Surrogate-model predictions

Within ML-estimated r²SCAN+rVV10, an orthorhombic AuSn4(010)/cubic HfRu(100) stack is found to have a work of separation of 3.75 J/m². Within ML-estimated r²SCAN+rVV10, an orthorhombic W2C(010)/cubic MgPd(110) stack is found to have a work of separation of 3.25 J/m². an orthorhombic Cu3Al(100)/rhombohedral CaSnF6(01-12) stack was studied in ML-estimated r²SCAN+rVV10 (remark: this method failed a lab check: work of separation), where its work of separation equals 0.54 J/m². a film of Pt(001) on Na2O(110) was studied in ML-estimated r²SCAN+rVV10 (remark: this method failed a lab check: a work of adhesion's change between two substrates), where its work of separation equals 1.8 J/m². a cubic Nb3Ge(100)/trigonal Ti3O(10-11) stack was studied in ML-estimated r²SCAN+rVV10, where its work of separation equals 4.2 J/m². Within ML-estimated r²SCAN+rVV10, a tetragonal TaP(101)/cubic TaC(100) stack is found to have a work of separation of 2.24 J/m². a hexagonal MoP(10-11)/orthorhombic BaMgF4(010) stack was studied in ML-estimated r²SCAN+rVV10 (remark: this method failed a lab check: work of separation), where its work of separation equals 0.81 J/m². Within ML-estimated r²SCAN+rVV10, a cubic Mo(100)/orthorhombic SrSn(010) stack is found to have a work of separation of 1.75 J/m². Within ML-estimated r²SCAN+rVV10, a cubic Cs2PtCl6(100)/rhombohedral KBiS2(11-20) stack is found to have a work of separation of 0.3 J/m². Within ML-estimated r²SCAN+rVV10, a rhombohedral PtTe(0001)/tetragonal IrO2(101) stack is found to have a work of separation of 0.87 J/m². Cmcm BaPd(010) on Imma SiB3(100) was studied in ML-estimated r²SCAN+rVV10 (remark: this method failed a lab check: work of separation), where its work of separation equals 2.25 J/m². a cubic ThGe(100)/orthorhombic Cs2P3(001) stack was studied in ML-estimated r²SCAN+rVV10 (remark: this method failed a lab check: work of separation), where its work of separation equals 0.25 J/m².